TlRh5S8 [C2/m] by ML-r2SCAN -> energy of formation -0.58 eV/atom
La0.5Y0.5GaO3/YAlO3 on LSAT(001) by an ML model of a dielectric-dependent hybrid with spin–orbit coupling (remark: this method failed a lab check) -> electron barrier from the first layer into the second 1.03 eV
R-3 CaSnO3(0001) on Pnma GeSe(100) by ML-r2SCAN+rVV10 with HSE06 band edges -> valence offset (film less substrate) -2.08 eV
TiSi2 in contact with AlGaN2(10-10) by ML-r2SCAN -> interface energy 1.15 J/m²
glassy 45.9SiO2·29.5TiO2·9.3B2O3·15.3GeO2 by ML-r2SCAN with HSE06's shift (remark: a learned potential made the glass; this method failed a lab check) -> estimated Tauc gap 4.80 eV
KNa3Mo2WF14 [P-31c], at 300 K by ML-r2SCAN+U -> isotopically pure lattice thermal conductivity 1.01 W/(m K)
TaNi2Te3 bilayer by ML-r2SCAN+rVV10 (remark: this method failed a lab check) -> work of separation 0.354 J/m²
NbAu2 in contact with GaSb(110) by ML-r2SCAN with HSE06 band edges (remark: this method failed a lab check) -> electron barrier 0.38 eV
Au [Im-3m], dilute Nb solute by ML-r2SCAN -> heat of solution from its element 0.25 eV
AuZn(110) on top of tetragonal GeO2(100) by ML-r2SCAN+rVV10 with HSE06 band edges (remark: this method failed a lab check) -> electron barrier -0.08 eV
Al0.1875Ga0.8125N/In0.0625Al0.25Ga0.6875N on GaN(0001) by ML-HSE06 with spin–orbit coupling (remark: this method failed a lab check) -> hole barrier from the first layer into the second -0.04 eV
P4mm PbTiO3(100) on Pbcm PbO(100) by ML-r2SCAN+rVV10 (remark: this method failed a lab check) -> work of separation 0.58 J/m²
CaTiP2O8 [C2/c, No. 15], neutral missing Ti atom, in the titanium-rich limit by ML-r2SCAN -> defect formation energy 15.91 eV
TmMg(110) on top of ZnS(100) (Fm-3m) by ML-r2SCAN+rVV10 with HSE06 band edges (remark: this method failed a lab check; 4f levels left out) -> electron barrier -0.08 eV
Ge3C2S2 [P42/nmc], (102) surface by ML-r2SCAN+D4 -> ionization energy 5.38 eV
NbAu2(10-10) on t-HfO2(100) by ML-r2SCAN+rVV10 (remark: this method failed a lab check) -> work of separation 2.50 J/m²
YLaCaPo4 [Cm, No. 8] by ML-r2SCAN+rVV10 (remark: without LO-TO splitting) -> top optical phonon 179 cm-1
Au2Pd6Ni [Pm-3, No. 200], (3 2 1) face by ML-r2SCAN -> work function 4.98 eV
glassy 38.9Al2O3·47.2HfO2·13.9MgO by ML-r2SCAN+rVV10 (remark: a learned potential made the glass) -> Young's modulus 151 GPa
Pr2O2Se(01-11)/MgCN2(01-12) interface by ML-r2SCAN+rVV10 with HSE06 band edges (remark: 4f levels left out) -> valence offset (film less substrate) 1.16 eV
Ca6GeAu2 [Immm, No. 71] by ML-r2SCAN -> estimated band gap 0.00 eV
Zn3Au2Sc4 [P-3m1, No. 164] by ML-r2SCAN -> bulk modulus 94 GPa
Ru(10-11)/PdSe2 monolayer by ML-r2SCAN+rVV10 with HSE06 band edges (remark: this method failed a lab check) -> electron barrier 1.14 eV
CuDy2O5 [P21/c, No. 14] by ML-HSE06 (remark: 4f levels left out) -> estimated band gap 1.71 eV
TcKO4 [I41/a, No. 88], Al substitutional on Tc by ML-DD-RSH-CAM (remark: further charges may be stable) -> transition level above valence band (+1/0) 3.90 eV
Ti(0001) on top of Cs2P3(001) by ML-r2SCAN+rVV10 with HSE06 band edges (remark: this method failed a lab check) -> electron barrier 1.43 eV
AlFeMo4Co2 [I4/mmm] by ML-r2SCAN -> bulk modulus 215 GPa
Rb2ZnO2 [Ibam] by ML-HSE06 -> estimated band gap 3.54 eV
VSiBi3O8 [P-6m2, No. 187] by ML-HSE06 -> estimated band gap 2.31 eV
Pm-3m NiAl(110) on I-43d Bi4Si3O12(110), fit 2 by ML-r2SCAN+rVV10 (remark: this method failed a lab check) -> work of separation 1.20 J/m²
VGaO3 [Cmcm, No. 63] by ML-r2SCAN -> estimated band gap 0.92 eV
Na6Mg3SbNO6 [P21] by ML-r2SCAN -> mean lattice thermal conductivity with one isotope of each element at 300 K by the Boltzmann equation in r2SCAN 2.33 W/(m K)